Neural-network predictions.

With ML-DFT-r2SCAN, we obtain for Be3W on amorphous Al2O3 (remark: a learned potential made the glass; this method failed a lab check) an effective work function of the metal on the dielectric of 3.8 eV.
Calculations on crystalline Ta3Rh deposited on a-Al2O3 with ML-DFT-r2SCAN (remark: a learned potential made the glass; this method failed a lab check) yield an effective work function of the metal on the dielectric of 4.1 eV.
With ML-DFT-r2SCAN, we obtain for largely disordered Sr3Nb on amorphous ZrO2 with 7 O/nm² between them (remark: a learned potential made the glass; this method failed a lab check) an effective work function of the metal on the dielectric of 3.5 eV.
Calculations on PtBa deposited on a-HfO2, with 7 interfacial O atoms per nm² with ML-DFT-r2SCAN (remark: a learned potential made the glass; this method failed a lab check) yield an effective work function of the metal on the dielectric of 4.0 eV.
Calculations on crystalline NbAlC2 deposited on a-Al2O3 with ML-DFT-r2SCAN (remark: a learned potential made the glass; this method failed a lab check) yield an effective work function of the metal on the dielectric of 3.7 eV.
Calculations on crystalline Hf3Au deposited on a-Al2O3 with ML-DFT-r2SCAN (remark: a learned potential made the glass; this method failed a lab check) yield an effective work function of the metal on the dielectric of 3.7 eV.
Calculations on IrAg deposited on a-SiO2 with ML-DFT-r2SCAN (remark: a learned potential made the glass; this method failed a lab check) yield an effective work function of the metal on the dielectric of 4.0 eV.
Calculations on crystalline TaZrN2 deposited on a-HfO2 with ML-DFT-r2SCAN (remark: a learned potential made the glass; this method failed a lab check) yield an effective work function of the metal on the dielectric of 4.3 eV.
Calculations on AlMn deposited on a-SiO2 with ML-DFT-r2SCAN (remark: a learned potential made the glass; this method failed a lab check) yield an effective work function of the metal on the dielectric of 3.9 eV.
Calculations on crystalline HfWC2 deposited on a-HfSiO4 with ML-DFT-r2SCAN (remark: a learned potential made the glass; this method failed a lab check) yield an effective work function of the metal on the dielectric of 4.3 eV.
Calculations on crystalline HfTaC2 deposited on a-HfO2 with ML-DFT-r2SCAN (remark: a learned potential made the glass; this method failed a lab check) yield an effective work function of the metal on the dielectric of 3.9 eV.
With ML-DFT-r2SCAN, we obtain for AlPd on amorphous HfO2 with 2 O/nm² between them (remark: a learned potential made the glass; this method failed a lab check) an effective work function of the metal on the dielectric of 4.0 eV.
Calculations on crystalline Ti3ScN4 on amorphous HfSiO4 with 7 O/nm² between them with ML-DFT-r2SCAN (remark: a learned potential made the glass; this method failed a lab check) yield an effective work function of the metal on the dielectric of 5.2 eV.
Calculations on largely disordered Al3Hf deposited on a-HfO2 with ML-DFT-r2SCAN (remark: a learned potential made the glass; this method failed a lab check) yield an effective work function of the metal on the dielectric of 3.6 eV.
Calculations on crystalline Zr3Mo deposited on a-HfO2 with ML-DFT-r2SCAN (remark: a learned potential made the glass; this method failed a lab check) yield an effective work function of the metal on the dielectric of 3.6 eV.
Calculations on largely disordered Zn3Al deposited on a-ZrO2 with ML-DFT-r2SCAN (remark: a learned potential made the glass; this method failed a lab check) yield an effective work function of the metal on the dielectric of 3.7 eV.
Calculations on Pt3Sc deposited on a-HfSiO4 with ML-DFT-r2SCAN (remark: a learned potential made the glass; this method failed a lab check) yield an effective work function of the metal on the dielectric of 4.7 eV.
Calculations on MoSi deposited on a-SiO2 with ML-DFT-r2SCAN (remark: a learned potential made the glass; this method failed a lab check) yield an effective work function of the metal on the dielectric of 4.3 eV.
With ML-DFT-r2SCAN, we obtain for largely disordered Ir3Ba deposited on a-Al2O3, with 7 interfacial O atoms per nm² (remark: a learned potential made the glass; this method failed a lab check) an effective work function of the metal on the dielectric of 4.1 eV.
Calculations on IrSi deposited on a-Al2O3 with ML-DFT-r2SCAN (remark: a learned potential made the glass; this method failed a lab check) yield an effective work function of the metal on the dielectric of 4.4 eV.
With ML-DFT-r2SCAN, we obtain for crystalline CrBi on amorphous ZrO2 with 7 O/nm² between them (remark: a learned potential made the glass; this method failed a lab check) an effective work function of the metal on the dielectric of 4.6 eV.
Calculations on HfPt deposited on a-ZrO2 with ML-DFT-r2SCAN (remark: a learned potential made the glass; this method failed a lab check) yield an effective work function of the metal on the dielectric of 3.8 eV.
Calculations on RuY deposited on a-HfO2 with ML-DFT-r2SCAN (remark: a learned potential made the glass; this method failed a lab check) yield an effective work function of the metal on the dielectric of 3.3 eV.
With ML-DFT-r2SCAN, we obtain for Ni3Y deposited on a-Al2O3 (remark: a learned potential made the glass; this method failed a lab check) an effective work function of the metal on the dielectric of 3.7 eV.
Calculations on HfTl deposited on a-Al2O3, with 7 interfacial O atoms per nm² with ML-DFT-r2SCAN (remark: a learned potential made the glass; this method failed a lab check) yield an effective work function of the metal on the dielectric of 4.3 eV.
Calculations on Y3Zr deposited on a-Al2O3, with 4.5 interfacial O atoms per nm² with ML-DFT-r2SCAN (remark: a learned potential made the glass; this method failed a lab check) yield an effective work function of the metal on the dielectric of 3.3 eV.
With ML-DFT-r2SCAN, we obtain for AuNb deposited on a-HfO2 (remark: a learned potential made the glass; this method failed a lab check) an effective work function of the metal on the dielectric of 4.2 eV.
With ML-DFT-r2SCAN, we obtain for crystalline Mn on amorphous SiO2 (remark: a learned potential made the glass; this method failed a lab check) an effective work function of the metal on the dielectric of 4.3 eV.
With ML-DFT-r2SCAN, we obtain for largely disordered Hf3Cu deposited on a-ZrO2, with 7 interfacial O atoms per nm² (remark: a learned potential made the glass; this method failed a lab check) an effective work function of the metal on the dielectric of 3.6 eV.
Calculations on largely disordered Al3Ir deposited on a-Al2O3, with 4.5 interfacial O atoms per nm² with ML-DFT-r2SCAN (remark: a learned potential made the glass; this method failed a lab check) yield an effective work function of the metal on the dielectric of 3.6 eV.
Calculations on Co3Fe deposited on a-HfO2, with 4.5 interfacial O atoms per nm² with ML-DFT-r2SCAN (remark: a learned potential made the glass; this method failed a lab check) yield an effective work function of the metal on the dielectric of 4.8 eV.
With ML-DFT-r2SCAN, we obtain for crystalline W3TaN4 on amorphous Al2O3 with 7 O/nm² between them (remark: a learned potential made the glass; this method failed a lab check) an effective work function of the metal on the dielectric of 5.6 eV.